HfAlSi2 (space group I-43d, #220) / ML-r²SCAN / intrinsic resistivity at 300 K: 25 μΩ·cm
stack of two NbS2I2 monolayers / ML-r²SCAN+rVV10 (remark: this method failed a lab check) / work of separation: 0.23 J/m²
glassy tellurium lanthanum oxynitride (Te0.7La0.3O1.044N0.538) / ML-r²SCAN (remark: a learned potential made the glass) / estimated bandgap with tail states: 2.0 eV
RbTiO2 (space group P-1, #2) / ML-r²SCAN+U (remark: without LO-TO splitting) / highest-frequency Γ mode without LO–TO splitting: 715 cm⁻¹
SrVO3 on SiGe(110) / ML-r²SCAN / interfacial energy per unit area (γ_int): -1.5 J/m²
Ba2ZrO4 (space group I4/mmm), interstitial H / an ML model of the study of a defect (r²SCAN, against HSE06's band edges) (remark: further charges may be stable) / E_f(defect) at EF = (EV + EC)/2 for the most favorable chemical potentials: 0.6 eV
CaCo5Ba7 (space group Fmmm, #69) / ML-r²SCAN / free-carrier plasma frequency: 1.5 eV
Cu2CdSiP4 (space group Pc, #7) / ML-r²SCAN / bulk modulus K: 91 GPa
P4mm PbTiO3(100) on P-3m1 CaMg2As2(10-11) / ML-r²SCAN+rVV10 (remark: this method failed a lab check) / work of separation: 1.3 J/m²
Pd3Sr on amorphous HfSiO4 / ML-r²SCAN (remark: a learned potential made the glass) / unrelaxed W_sep: 1.5 J/m²
SrMgAsH (space group P4/nmm, #129) / ML-r²SCAN / me*: 0.4 mₑ
Pd7AlP2Te2 (space group I4/mmm) / ML-r²SCAN / free-carrier plasma frequency: 4.6 eV
stack of two P2S2Se monolayers / ML-r²SCAN+rVV10 (remark: this method failed a lab check) / work of separation: 0.26 J/m²
CsBaCrH6 (space group P3m1, #156) / ML-HSE / estimated VBM–CBM gap: 4.4 eV
Pd(111)/Sr-terminated SrSnO3(010) interface / ML-r²SCAN+rVV10 with HSE06 band edges / electron injection barrier: 1.1 eV
V4Mn3Co (space group R-3m, #166) / ML-r²SCAN / estimated VBM–CBM gap: 0.0 eV